# Approximate values from a learned model for materials that may not exist

compound, symmetry, method, highest longitudinal phonon frequency at gamma [cm-1]
LaThN2I, P2_1/m, ML-r²SCAN+rVV10, 622
SnGeRh4O8, Pna2_1, ML-r²SCAN+U, 718
In3GaO6, Pnma, ML-r2SCAN, 692
Na4RhH4F, I4/m, ML-r2SCAN, 1725
MnTaO4, P2/c, ML-r2SCAN, 823
BaMg2Se2, P-3m1, ML-r²SCAN+rVV10, 293
K2NaMnF6, P1, ML-r²SCAN+U, 622
MgAlAsSe, R3m, ML-r2SCAN, 403
Li10N3At, P-6m2, ML-r2SCAN, 676
InWO4, P2_1/c, ML-r²SCAN+U, 816
NaNiAtO6, P312, ML-r2SCAN, 689
Cu3RhF8, P1, ML-r²SCAN+U, 588